crystal  space group  method  imaginary dielectric function ε<sub>2</sub> (interband only) at 0.75 eV
AlGaMgPt<sub>2</sub>  P2<sub>1</sub>/m  ML-r²SCAN  46.8
B<sub>3</sub>Ni<sub>7</sub>  P6<sub>3</sub>mc  ML-r²SCAN  67
Ca<sub>9</sub>In<sub>3</sub>N<sub>2</sub>  P-3m1  ML-r2SCAN+rVV10  8.0
In<sub>2</sub>Pt<sub>2</sub>Ti  Pmmn  ML-r²SCAN  30.5